Estimates from a network trained on simulations for possibly hypothetical materials (not first-principles results)

Task: estimate the ML-r2SCAN with HSE06's shift result for amorphous Zr70Hf30 oxynitride with 41% N (remark: a learned potential made the glass; this method failed a lab check).
Answer: predicted E_Tauc 3.18 eV